# Properties predicted by machine learning for real and hypothetical materials (not first-principles results)

CsCl-type HoHg(100)/cubic CaSe(100) was studied in ML-r2SCAN+rVV10 with HSE06 band edges (remark: this method failed a lab check; 4f levels left out), where its hole barrier equals 2.67 eV.

P-421c Pd4S(001) on Fm-3m MgS(100) was studied in ML-r2SCAN+rVV10 with HSE06 band edges (remark: this method failed a lab check), where its hole barrier equals 2.20 eV.

Within ML-r2SCAN+rVV10 with HSE06 band edges, fcc Cu(110)/rock-salt MgO(100) (remark: this method failed a lab check) is found to have a hole barrier of 3.57 eV.

fcc Ag(100)/orthorhombic InPO$_{4}$(112) was studied in ML-r2SCAN+rVV10 with HSE06 band edges (remark: this method failed a lab check), where its hole barrier equals 3.03 eV.